Machine-learning estimates, not calculations

| formula | symmetry | case | method | remark | result |
|---|---|---|---|---|---|
| hafnon, HfSiO4 | - | 0 state of C on interstitial sites | estimated r2SCAN | - | kinetic barrier to long-range diffusion 1.7 eV |
| α-Al2O3 | R-3c | one Hf atom in place of a host Al atom directly beside the Ca_Al substitutional defect | surrogate HSE06 | shallow levels aren't counted | 0/-1 level relative to the VBM 7.19 eV |
| α-quartz SiO2 | - | C on the O site paired with an extra, interstitial Li atom | surrogate HSE06 | shallow levels aren't counted | transition level for +2/+1 relative to the VBM 1.26 eV |
| Si | Fd-3m | Zr migration by the vacancy mechanism, diamond-cubic, on Si's site, paired with a vacancy of Si, charge 0 | ML-estimated r2SCAN | - | diffusion barrier 2.28 eV |
| 4H-SiC | - | interstitial Cl atom in the first coordination shell of the Na_i defect | surrogate HSE06 | - | E_B (neutral) 2.37 eV |
| w-AlN | - | one Zr atom in place of a host Al atom as a nearest neighbour of As on the N sublattice | estimated HSE06 | - | binding energy (positive if they attract) (As_N(+3) + Zr_Al(+1) → As_N–Zr_Al(+4)) -0.91 eV |
| diamond-cubic Ge | - | bismuth replacing a germanium atom beside gold replacing a germanium atom | estimated HSE06 | - | stabilization energy of the pair in Au_Ge(-2) + Bi_Ge(+1) → Au_Ge–Bi_Ge(-1) 0.83 eV |
| HfZrO4 | Pc | substitutional Fe on the Hf sublattice next to an extra, interstitial Mn atom, an ordered alloy | ML-estimated HSE06 | shallow levels aren't counted | transition level for -1/-2 relative to the VBM 4.18 eV |